compound & theory & remark & n-type barrier height [eV] \\
\hline
interface between NbO and InGaP2 (110) & ML-r2SCAN with HSE06 band edges & this method failed a lab check & 0.87 \\
interface between MoAl5 and AlGaSb2 (001) & ML-r2SCAN with HSE06 band edges & this method failed a lab check & 0.40 \\
interface between ZrIr2 and AlGaSb2 (001) & ML-r2SCAN with HSE06 band edges & this method failed a lab check & 0.47 \\
V3Ir on diamond(111) & ML-r2SCAN with HSE06 band edges & this method failed a lab check & 3.92 \\
interface between Ti2N and diamond (001) & ML-r2SCAN with HSE06 band edges & this method failed a lab check & 4.05 \\
interface between Ni2Ge and 3C-SiC (110) & ML-r2SCAN with HSE06 band edges & this method failed a lab check & 0.62 \\
interface between ErGa3 and SiGe (110) & ML-r2SCAN with HSE06 band edges & this method failed a lab check; 4f levels left out & 0.67 \\
interface between LuB2 and 3C-SiC (001) & ML-r2SCAN with HSE06 band edges & this method failed a lab check & 0.46 \\
interface between CuGa2 and 3C-SiC (110) & ML-r2SCAN with HSE06 band edges & this method failed a lab check & 0.72 \\
interface between YRh2 and AlN (10-10) & ML-r2SCAN with HSE06 band edges & this method failed a lab check & 3.04 \\
interface between ScPd2Ga and InAlAs2 (110) & ML-r2SCAN with HSE06 band edges & this method failed a lab check & 0.38 \\
interface between TaRu and SiGe (110) & ML-r2SCAN with HSE06 band edges & this method failed a lab check & 0.73 \\
interface between Ni2In3 and Si (001) & ML-r2SCAN with HSE06 band edges & this method failed a lab check & 0.56 \\
WIr3 on Ge(110) & ML-r2SCAN with HSE06 band edges & this method failed a lab check & 0.51 \\
interface between V3Si and Ga2AsSb (001) & ML-r2SCAN with HSE06 band edges & this method failed a lab check & 0.18 \\
interface between TiPt8 and Si (110) & ML-r2SCAN with HSE06 band edges & this method failed a lab check & 0.66 \\
interface between AuIn2 and InAlAs2 (110) & ML-r2SCAN with HSE06 band edges & this method failed a lab check & 0.70 \\
interface between Pt3Pb and β-Ga2O3 (100) & ML-r2SCAN with HSE06 band edges & this method failed a lab check & 0.63 \\
interface between Sc3RuC4 and Ga2AsP (001) & ML-r2SCAN with HSE06 band edges & this method failed a lab check & 0.77 \\
interface between Pb and AlGaN2 (0001) & ML-r2SCAN with HSE06 band edges & this method failed a lab check & 1.52 \\
interface between TiRe and CdS (0001) & ML-r2SCAN with HSE06 band edges & this method failed a lab check & -0.26 \\
WSi2 on N-terminated diamond(110) & ML-r2SCAN with HSE06 band edges & this method failed a lab check & 2.55 \\
WSi2 on β-Ga2O3(-201) & ML-r2SCAN with HSE06 band edges & this method failed a lab check & -0.05 \\
interface between Re2P and CdTe (001) & ML-r2SCAN with HSE06 band edges & this method failed a lab check & 0.51 \\